The numbers that follow are not calculations or measurements: all are machine-learned estimates of what the specified method would give. Some random noise has been added.

Going by surrogate HSE06, the E_bind for neutral pair from neutral constituents (positive means attraction) for germanium-site lanthanum neighboring germanium-site boron (LaGe–BGe) in zinc blende Si0.5Ge0.5 (atomically ordered alloy) should be 0.70 eV.
Surrogate HSE06 binding energy (positive if they attract) (between neutral defects) for the complex formed by a Cu dopant on a Si site and a Pt dopant on a Ge site (Cu_Si–Pt_Ge) in zinc-blende SiGe (compositionally ordered alloy): 0.6 eV.
For reference, the surrogate HSE06 interstitial trapping energy (energy before capture minus energy after, neutral charge states throughout) for the Li_i defect bound to a dopant-vacancy complex of composition Sb2V in Ge (germanium) is 1.42 eV.
[surrogate HSE06] The capture energy (drop in energy on adding one neutral interstitial to the neutral cluster) for the complex formed when one Al atom in an interstitial position joins a monovacancy with two Mg substituted in its first shell in Si is about 3.3 eV.
In the surrogate HSE06 description of a substitutional vanadium impurity complexed with an interstitial cobalt atom in diamond-cubic germanium, the Eb for neutral defects (positive if bound) is about 1.03 eV.
Method: surrogate HSE06; property: sequential binding energy (energy with which the preformed neutral cluster holds one further neutral interstitial); structure: the defect in diamond-cubic Ge (Fd-3m, No. 227) made by adding Ni at an interstitial site to a cluster of one Zn substituted next to a vacancy; value: 2.6 eV.
Next is Ni on Ge's site next to interstitial Li in zinc-blende SiGe (F-43m, an ordered alloy), where surrogate HSE06 puts the binding energy (positive if they attract) (between neutral defects) at 1.39 eV.
The neutral-interstitial binding energy that surrogate HSE06 assigns to the complex formed when interstitial C joins a vacancy decorated with three Te on adjacent substitutional sites in Ge is 1.6 eV.
In surrogate HSE06, the stepwise interstitial binding energy associated with an interstitial Co atom attached to the Al2V complex in diamond cubic elemental silicon (Fd$\bar{3}$m, no. 227) (remark: all defects neutral) is 2.2 eV.
In this work, the incremental interstitial binding energy for F at an interstitial site attached to the Si2V complex in Ge (germanium) (remark: all defects neutral) at the surrogate HSE06 level is about 2.54 eV.
Checked the surrogate HSE06 binding energy of the complex (> 0 is attractive) for neutral defects for La on Ge's site next to interstitial O in zinc-blende SiGe (F-43m, an ordered alloy) and got 1.7 eV.
Next is the complex formed by substitutional La and substitutional Ta (La<sub>Ge</sub>–Ta<sub>Ge</sub>) in Ge, where surrogate HSE06 puts the pairing energy for neutral defects (positive if bound) at 3.1 eV.
Estimated total complex binding energy (summed formation energies of the neutral constituents minus that of the neutral cluster) for the vacancy-centred Ga2InV cluster in diamond-cubic Ge (Fd-3m) (surrogate HSE06): about 2.4 eV.
With exchange and correlation described by surrogate HSE06, the pairing energy (neutral pair from neutral constituents, positive = bound) for Fe on Ge's site next to H on Si's site in zinc-blende SiGe (F-43m, an ordered alloy) is 1.67 eV.
The predicted binding energy (positive if they attract) (between neutral defects) for the lithium-carbon pair (Li_i–C_i) in Si, using surrogate HSE06, is 1.1 eV.
What does surrogate HSE06 give for the binding energy for neutral pair from neutral constituents (positive means attraction) of the complex formed by a B interstitial defect and a substitutional Pt atom in Si? 2.3 eV.
The surrogate HSE06 result for the binding energy (positive if they attract) (between neutral defects) of vanadium substituting for silicon complexed with a sodium interstitial in zinc blende Si0.5Ge0.5 (ordered alloy structure) is 0.8 eV.
